compound	space group	system	theory	remark	result
Hf3Ni4Bi4	I-42m	substitutional C on the Bi site (C_Bi), in the growth that favours it most	ML-r²SCAN with HSE06 band edges	further charges may be stable	formation energy with the Fermi level at midgap 5.81 eV
cadmium germanium arsenide	I-42d	interstitial Se atom (Se_i)	an ML model of the study of a defect (r²SCAN, against HSE06's band edges)	further charges may be stable	formation energy of the defect with the Fermi level at mid-gap, under growth conditions that favour it 2.48 eV
ordered CdTe0.25Se0.75	Pmm2	substitutional Ge on the Te site (Ge_Te)	an ML model of the study of a defect (r²SCAN+rVV10, against HSE06's band edges, with one trapped carrier's self-interaction removed)	further charges may be stable	formation energy of the defect with the Fermi level at mid-gap, under growth conditions that favour it 2.05 eV
CoGeTe	Pbca	substitutional Al on the Te site (Al_Te), in the growth that favours it most	ML-r²SCAN with HSE06 band edges	further charges may be stable	formation energy with the Fermi level at midgap 1.36 eV
sinoite (disilicon dinitride oxide)	-	interstitial H atom (H_i)	an ML model of the study of a defect (r²SCAN, against HSE06's band edges)	further charges may be stable	formation energy of the defect with the Fermi level at mid-gap, under growth conditions that favour it 2.11 eV
ZnSiAsP	I212121	O on As's site, in the growth that favours it most	ML-r²SCAN with HSE06 band edges	further charges may be stable	formation energy with the Fermi level at midgap 2.24 eV
La3BiSe3	R3c	interstitial H atom (H_i)	an ML model of the study of a defect (r²SCAN+rVV10, against HSE06's band edges)	further charges may be stable	formation energy of the defect with the Fermi level at mid-gap, under growth conditions that favour it 1.14 eV
NbSe2Cl2	P-1	substitutional W on the Nb site (W_Nb)	an ML model of the study of a defect (r²SCAN+rVV10, against HSE06's band edges)	further charges may be stable	formation energy of the defect with the Fermi level at mid-gap, under growth conditions that favour it 1.08 eV